Learned estimates of DFT results for possibly hypothetical materials

Cu$_{4}$AlMg$_{3}$Si$_{2}$As$_{7}$ (space group Cc) | ML-r2SCAN with spin–orbit coupling | valence spin splitting coefficient α: 0.1448 eV Å
Pd$_{2}$Cu$_{3}$Co$_{10}$O$_{20}$ (space group P2$_{1}$2$_{1}$2) | ML-r2SCAN with spin–orbit coupling | valence spin splitting coefficient α: 0.0243 eV Å
Tl$_{15}$I$_{8}$Cl$_{3}$F$_{4}$ (space group P-4m2) | ML-r2SCAN with spin–orbit coupling | valence spin splitting coefficient α: 0.1080 eV Å
RhSnTlF$_{6}$ (space group P-31c) | ML-r2SCAN with spin–orbit coupling | valence spin splitting coefficient α: 0.0000 eV Å
HgCs$_{4}$As$_{2}$ (space group R-3m) | ML-r2SCAN with spin–orbit coupling | valence spin splitting coefficient α: 0.0000 eV Å
SrAgSbS3 (space group P21/m) | ML-r2SCAN with spin–orbit coupling | valence spin splitting coefficient α: 0.0000 eV Å
LuYO$_{3}$ (space group Pnma) | ML-r2SCAN with spin–orbit coupling | valence spin splitting coefficient α: 0.0000 eV Å
RbBBr4 (space group Pnma) | ML-r2SCAN with spin–orbit coupling | valence spin splitting coefficient α: 0.0000 eV Å
CsNaPdBr4 (space group Pmmm) | ML-r2SCAN with spin–orbit coupling | valence spin splitting coefficient α: 0.0000 eV Å
Ag$_{9}$Rb$_{6}$Br$_{10}$F$_{5}$ (space group P3m1) | ML-r2SCAN with spin–orbit coupling | valence spin splitting coefficient α: 0.0934 eV Å
C$_{6}$H$_{16}$I$_{2}$N$_{2}$Pt (space group C2/c) | ML-r2SCAN with spin–orbit coupling | valence spin splitting coefficient α: 0.0000 eV Å
YAgTl$_{2}$Cl$_{6}$ (space group P2$_{1}$/c) | ML-r2SCAN with spin–orbit coupling | valence spin splitting coefficient α: 0.0000 eV Å